Machine-learning estimates, not calculations

{"formula": "HfO2", "sg": "Pca21", "case": "interstitial aluminum diffusion, polar orthorhombic, charge -1", "xc": "ML-predicted HSE06", "migration barrier [eV]": 1.68}
{"formula": "Y2O3", "case": "P atom at an interstitial site, q = +5, bixbyite", "xc": "ML-predicted HSE06", "migration barrier [eV]": 2.76}
{"formula": "SiC", "case": "Mn_i carrying total charge +2, 4H", "xc": "estimated r2SCAN", "migration enthalpy [eV]": 2.8}